Estimates for ideal, clean interfaces

[ML-estimated r2SCAN+rVV10] NbTe2(20-1) [C2/m] on top of TiAl3(101) [I4/mmm]: work of separation W_sep = 1.4 J m-2
[ML-estimated r2SCAN+rVV10] Nb2Se(001) [C2/m] on top of SmRh(110) [Pm-3m]: work of separation W_sep = 1.9 J m-2
[ML-estimated r2SCAN+rVV10] CoAl(110) on RhSi(110) (FeSi structure) (remark: this method has passed no lab check, and failed one on pairs that react): work of separation W_sep = 3.3 J m-2
[ML-estimated r2SCAN+rVV10] TiN(001) on top of Pd-terminated delafossite-structured PdCoO2(0001) (remark: this method has passed no lab check, and failed one on pairs that react): work of separation W_sep = 3.1 J m-2
[ML-estimated r2SCAN+rVV10] CuInSe2(110) [I-42d] on top of Rb2O(111) [Fm-3m]: work of separation W_sep = 0.4 J m-2
[ML-estimated r2SCAN+rVV10] P4/mbm Ta3B2(111) on P-3m1 MgBe2N2(10-11) (remark: this method failed a lab check: work of separation): work of separation W_sep = 2.1 J m-2
[ML-estimated r2SCAN+rVV10] YPt3(110) [Pm-3m] on top of Li3NbO4(110) [I-43m] (remark: this method failed a lab check: work of separation): work of separation W_sep = 1.3 J m-2
[ML-estimated r2SCAN+rVV10] RbHoS2(0001) [R-3m] on top of Na2Se(111) [Fm-3m]: work of separation W_sep = 0.5 J m-2
[ML-estimated r2SCAN+rVV10] Pm-3m HfRu(110) on Im-3 CoSb3(110) (remark: this method failed a lab check: work of separation): work of separation W_sep = 2.8 J m-2
[ML-estimated r2SCAN+rVV10] PtTe(0001) [R-3m] on top of CoSi(111) [P2_13]: work of separation W_sep = 1.8 J m-2
[ML-estimated r2SCAN+rVV10] AlGaAs2(100) [P-4m2] [zincblende (110)] on top of InGaO3(11-20) [P6_3/mmc]: work of separation W_sep = 1.7 J m-2
[ML-estimated r2SCAN+rVV10] I4/m Nb5Te4(110) on Fm-3m YH2(111): work of separation W_sep = 1 J m-2